Estimated by a model fitted to DFT

Q: What does ML-estimated r2SCAN+rVV10 give for the cubic HfIr3 (110)/orthorhombic ZrSi (111) interface?
A: The work of separation (WoS) is 4.55 J m⁻².

Task: estimate the ML-estimated r2SCAN+rVV10 result for P63/mmc LiNbO2(0001) on Fddd Ag2SeO4(001).
Answer: work of separation (WoS) 1.07 J m⁻²

Task: estimate the ML-estimated r2SCAN+rVV10 result for P4/mmm Ba2Nb5O9(001) on P-4m2 AlGaAs2(100) [zincblende (110)] (remark: this method failed a lab check: work of separation).
Answer: work of separation (WoS) 0.88 J m⁻²

Task: estimate the ML-estimated r2SCAN+rVV10 result for the orthorhombic FeAl3Si2 (001)/cubic SmRh (111) interface.
Answer: work of separation (WoS) 3.8 J m⁻²

Task: estimate the ML-estimated r2SCAN+rVV10 result for Pm-3m ZrRu(110) on F-43m ZnS(100) (remark: this method failed a lab check: work of separation).
Answer: work of separation (WoS) 2.34 J m⁻²

Task: estimate the ML-estimated r2SCAN+rVV10 result for the cubic LiGa (110)/monoclinic Nb2Se3 (10-1) interface.
Answer: work of separation (WoS) 0.77 J m⁻²

Q: What does ML-estimated r2SCAN+rVV10 give for the tetragonal IrO2 (101)/orthorhombic FeB (001) interface?
A: The work of separation (WoS) is 3.33 J m⁻².

Q: What does ML-estimated r2SCAN+rVV10 give for the tetragonal SrMoO4 (101)/rhombohedral MoS2 (0001) interface?
A: The work of separation (WoS) is 0.33 J m⁻².